ML estimates for possibly hypothetical materials

According to ML-r2SCAN meta-GGA, orthorhombic Mn₈HfSi₄ (Immm) has a shear modulus G of 93 GPa.